Values estimated by a neural network for possibly hypothetical materials (not first-principles results).

We ran ML-HSE06 hybrid DFT on Ge on the P site (Ge_P) in MgSiAsP in Cc, No. 9 (remark: further charges may be stable) and found that its (+1/0) thermodynamic transition level above the valence band edge is 0.33 eV.

When Mg on Cu's site in CuAlO2 in R-3m is calculated with ML-r²SCAN with HSE06 band edges (remark: further charges may be stable), the (+1/0) thermodynamic transition level above the valence band edge is 2.62 eV.

When interstitial O in Sr3GeS3O14 in P-1 is calculated with ML-HSE06 hybrid DFT (remark: further charges may be stable), the (+1/0) thermodynamic transition level above the valence band edge is 1.36 eV.

We ran ML-HSE06 hybrid DFT on Sb on the Mo site (Sb_Mo) in molybdenum(VI) oxide in Pnma, No. 62 (remark: further charges may be stable) and found that its (+1/0) thermodynamic transition level above the valence band edge is 1.31 eV.

When the Fe self-interstitial (Fe_i) in ZnFe2S4 in I-42m, No. 121 is calculated with ML-HSE06 hybrid DFT (remark: further charges may be stable), the (+1/0) thermodynamic transition level above the valence band edge is 1.92 eV.

When F on the O site (F_O) in Sb2S6O21 in P-1, No. 2 is calculated with ML-r²SCAN+rVV10 with HSE06 band edges (remark: further charges may be stable), the (+1/0) thermodynamic transition level above the valence band edge is 2.84 eV.

When a missing O atom (Va_O) in RbVO(P2O7) in P2_1/c, No. 14 is calculated with ML-DD-RSH-CAM (remark: further charges may be stable), the (+1/0) thermodynamic transition level above the valence band edge is 3.72 eV.

When Mn on the Cd site (Mn_Cd) in HgCd2Te2Se in Cmc2_1, No. 36 is calculated with ML-HSE06 hybrid DFT (remark: further charges may be stable), the (+1/0) thermodynamic transition level above the valence band edge is 0.01 eV.

We ran ML-DD-RSH-CAM on an interstitial Cu atom (Cu_i) in palladium selenite in P2_1/m, No. 11 (remark: further charges may be stable) and found that its (+1/0) thermodynamic transition level above the valence band edge is 3.09 eV.

When Mg on Ga's site in CuCdGaS3 in Cm is calculated with ML-r²SCAN with HSE06 band edges (remark: further charges may be stable), the (+1/0) thermodynamic transition level above the valence band edge is 0.01 eV.

We ran ML-r²SCAN with HSE06 band edges on a missing In atom (v_In) in BaZn(InO3)H in P1, No. 1 (remark: further charges may be stable) and found that its (+1/0) thermodynamic transition level above the valence band edge is 1.06 eV.

When S on P's site in CuInGe2P4 in Pmn21 is calculated with ML-HSE06 hybrid DFT (remark: further charges may be stable), the (+1/0) thermodynamic transition level above the valence band edge is 0.89 eV.

When Te on Sb's site in YPtSb in F-43m is calculated with ML-HSE06 hybrid DFT (remark: further charges may be stable), the (+1/0) thermodynamic transition level above the valence band edge is 0.76 eV.

We ran ML-r²SCAN with HSE06 band edges on Li on Mo's site in LiAlMo2O8 in P-1 (remark: further charges may be stable) and found that its (+1/0) thermodynamic transition level above the valence band edge is 2.16 eV.

We ran ML-HSE06 hybrid DFT on a missing Sc atom (v_Sc) in SrScAlTiO6 in P2_1, No. 4 (remark: further charges may be stable) and found that its (+1/0) thermodynamic transition level above the valence band edge is 1.11 eV.

We ran ML-DD-RSH-CAM on a missing Pd atom (v_Pd) in C10H8I2N2Pd in C2/c, No. 15 (remark: further charges may be stable) and found that its (+1/0) thermodynamic transition level above the valence band edge is 0.87 eV.

We ran ML-HSE06 hybrid DFT on an interstitial H atom (H_i) in boron phosphide in P6_3mc, No. 186 (remark: further charges may be stable) and found that its (+1/0) thermodynamic transition level above the valence band edge is 0.81 eV.

When an interstitial H atom (H_i) in antimony oxysulfide in P-1, No. 2 is calculated with ML-DD-RSH-CAM (remark: further charges may be stable), the (+1/0) thermodynamic transition level above the valence band edge is 2.15 eV.

When Ba on the Rb site (Ba_Rb) in rubidium indium diselenide in Pna2_1, No. 33 is calculated with ML-r²SCAN+rVV10 with HSE06 band edges (remark: further charges may be stable), the (+1/0) thermodynamic transition level above the valence band edge is 2.32 eV.

When a missing Cl atom (v_Cl) in C19H24Cl2N2O9 in P1, No. 1 is calculated with ML-HSE06 hybrid DFT (remark: further charges may be stable), the (+1/0) thermodynamic transition level above the valence band edge is 1.20 eV.

We ran ML-DD-RSH-CAM on Co on the Ti site (Co_Ti) in MgTi2O2(PO4)2 in P2_1/c, No. 14 (remark: further charges may be stable) and found that its (+1/0) thermodynamic transition level above the valence band edge is 1.48 eV.

When a missing Mo atom (v_Mo) in La2MoO6 in P2_1/c, No. 14 is calculated with ML-r²SCAN with HSE06 band edges (remark: further charges may be stable), the (+1/0) thermodynamic transition level above the valence band edge is 1.51 eV.

We ran ML-HSE06 hybrid DFT on a Se-on-Cd antisite (Se_Cd) in Cd2SeS in P3m1, No. 156 (remark: further charges may be stable) and found that its (+1/0) thermodynamic transition level above the valence band edge is 0.57 eV.

When an interstitial H atom (H_i) in Lu2WO6 in P2/c, No. 13 is calculated with ML-DD-RSH-CAM (remark: further charges may be stable), the (+1/0) thermodynamic transition level above the valence band edge is 4.43 eV.

We ran ML-HSE06 hybrid DFT on N on the P site (N_P) in CuP10 in P-1, No. 2 (remark: further charges may be stable) and found that its (+1/0) thermodynamic transition level above the valence band edge is 0.01 eV.

When F on the O site (F_O) in Zn2OS in I-42d, No. 122 is calculated with ML-HSE06 hybrid DFT (remark: further charges may be stable), the (+1/0) thermodynamic transition level above the valence band edge is 2.53 eV.

When F on O's site in Cd3SiO5 in P4/nmm is calculated with ML-HSE06 hybrid DFT (remark: further charges may be stable), the (+1/0) thermodynamic transition level above the valence band edge is 2.53 eV.

We ran ML-r²SCAN with HSE06 band edges on Cl on the O site (Cl_O) in Sc3BO6 in Cmc2_1, No. 36 (remark: further charges may be stable) and found that its (+1/0) thermodynamic transition level above the valence band edge is 4.97 eV.

When Te on the P site (Te_P) in Li4SrP2 in R-3m, No. 166 is calculated with ML-r²SCAN with HSE06 band edges (remark: further charges may be stable), the (+1/0) thermodynamic transition level above the valence band edge is 1.66 eV.

When Cd on Li's site in LiCd2GaSe4 in I-42m is calculated with ML-r²SCAN+rVV10 with HSE06 band edges (remark: further charges may be stable), the (+1/0) thermodynamic transition level above the valence band edge is 2.22 eV.

When Se on O's site in Mg3O2Se in P4/mmm is calculated with ML-r²SCAN with HSE06 band edges (remark: further charges may be stable), the (+1/0) thermodynamic transition level above the valence band edge is 0.31 eV.

We ran ML-r²SCAN with HSE06 band edges on an interstitial H atom (H_i) in In3GaN4 in Cm, No. 8 (remark: further charges may be stable) and found that its (+1/0) thermodynamic transition level above the valence band edge is 0.96 eV.